Estimates for ideal, clean interfaces

Compound & Theory & Remark & Work of separation W$_{sep}$ [J m-2] \\
\hline
titanium trialuminide (112) [I4/mmm] on zirconium monosilicide (001) [Cmcm] & estimated r²SCAN+rVV10 & - & 2.88 \\
I41/amd Mg2NF(001) on P42/nmc ZrO2(001) & estimated r²SCAN+rVV10 & - & 0.95 \\
niobium diboride (10$\bar{1}$1) [P6/mmm] on tantalum diboride (0001) [P6/mmm] & estimated r²SCAN+rVV10 & - & 4.61 \\
Pm-3m BaZrO3(100) on I-42m Ag2BaGeS4(001) & estimated r²SCAN+rVV10 & - & 0.56 \\
diplatinum silicide (112) [I4/mmm] on titanium nitride (100) [Fm$\bar{3}$m] & estimated r²SCAN+rVV10 & - & 1.76 \\
LaMg(100) [Pm$\bar{3}$m] on technetium(0001) [P6$_3$/mmc] & estimated r²SCAN+rVV10 & - & 2.95 \\
Im-3m Mo(110) on C2/m TaSb2(001) & estimated r²SCAN+rVV10 & - & 4.26 \\
Fm-3m YB12(110) on Pbca HfO2(010) & estimated r²SCAN+rVV10 & this method failed a lab check: work of separation & 2.7 \\
Fd-3m NdMg2(111) on I-42d CuAlTe2(103) & estimated r²SCAN+rVV10 & this method failed a lab check: work of separation & 1.76 \\
I41md NbP(001) on Fm-3m Au(111) & estimated r²SCAN+rVV10 & - & 3.58 \\
zirconium diboride (10$\bar{1}$1) [P6/mmm] on RbErS$_2$(10$\bar{1}$4) [R$\bar{3}$m] & estimated r²SCAN+rVV10 & this method failed a lab check: work of separation & 1.14 \\
palladium(100) [Fm$\bar{3}$m] on sodium yttrium sulfide (10$\bar{1}$4) [R$\bar{3}$m] & estimated r²SCAN+rVV10 & this method failed a lab check: work of separation & 1.62 \\
LaNi$_2$(110) [Fd$\bar{3}$m] on Lu$_2$WO$_6$(101) [P2/c] & estimated r²SCAN+rVV10 & this method failed a lab check: work of separation & 1.89 \\
CuZn(110)–rock salt-type lithium fluoride (110) interface & estimated r²SCAN+rVV10 & this method failed a lab check: a work of adhesion's change between two substrates & 0.55 \\
hafnium nitride (100) [Fm$\bar{3}$m] on niobium phosphide (101) [I4$_1$md] & estimated r²SCAN+rVV10 & - & 2.81 \\
CuAl(001) [C2/m] on hafnium dihydride (112) [I4/mmm] & estimated r²SCAN+rVV10 & - & 2.47 \\
Al$_3$Sc(111)–orthorhombic perovskite-type strontium hafnate (001) interface & estimated r²SCAN+rVV10 & this method failed a lab check: a work of adhesion's change between two substrates & 1.3 \\
palladium(111) [Fm$\bar{3}$m] on V$_3$Sb(110) [Pm$\bar{3}$n] & estimated r²SCAN+rVV10 & - & 5.31 \\
tungsten(110) [Im$\bar{3}$m] on MgPd(110) [Pm$\bar{3}$m] & estimated r²SCAN+rVV10 & - & 4.02 \\
Im-3m Cs(100) on Pmmn CuTe(001) & estimated r²SCAN+rVV10 & - & 0.87 \\
magnesium telluride (10$\bar{1}$0) [P6$_3$mc] on lanthanum oxyorthosilicate (100) [P2$_1$/c] & estimated r²SCAN+rVV10 & - & 1.09 \\
Fm-3m Co(110) on P63/m Nb3S4(10-10) & estimated r²SCAN+rVV10 & - & 2.13 \\
dysprosium oxytelluride (103) [I4/mmm] on silver aluminum sulfide (101) [I$\bar{4}$2d] & estimated r²SCAN+rVV10 & - & 0.83 \\
BaAg$_2$(011) [Imma] on Ir$_4$Si$_5$(001) [P2$_1$/m] & estimated r²SCAN+rVV10 & - & 1.87 \\
lanthanum(0001) [P6$_3$/mmc] on SrHg(110) [Pm$\bar{3}$m] & estimated r²SCAN+rVV10 & - & 1.48 \\
tungsten(100) [Im$\bar{3}$m] on palladium diarsenide (100) [Pa$\bar{3}$] & estimated r²SCAN+rVV10 & - & 3.77 \\
niobium nitride (10$\bar{1}$1) [P$\bar{6}$m2] on cobalt monoboride (110) [Pnma] & estimated r²SCAN+rVV10 & - & 4.43 \\
diplatinum silicide (101) [I4/mmm] on Co$_2$MnSi(111) [Fm$\bar{3}$m] & estimated r²SCAN+rVV10 & - & 4.42 \\
calcium chloride (110) [Pnnm] on niobium pentoxide (100) [C2/c] & estimated r²SCAN+rVV10 & - & 0.55 \\
silver(001)–fluorite-type nickel disilicide (110) interface & estimated r²SCAN+rVV10 & this method has passed no lab check, and failed one on pairs that react & 2.05 \\
PtSb(10$\bar{1}$0) [P6$_3$/mmc] on calcium fluoride (111) [Fm$\bar{3}$m] & estimated r²SCAN+rVV10 & this method failed a lab check: work of separation & 0.22 \\
Cmcm TiSi2(010) on P213 RuGe(110) & estimated r²SCAN+rVV10 & this method failed a lab check: work of separation & 3.08 \\